Machine-learning estimates, not calculations

crystal, method, work of separation per unit area [J/m^2]
Y6WO12(10-11) (R-3) grown on RbNdSe2(10-14) (R-3m), estimated r2SCAN+rVV10, 1.22
P63/mmc NbSe2(0001) on Pm-3m TiRe(100), estimated r2SCAN+rVV10, 2.64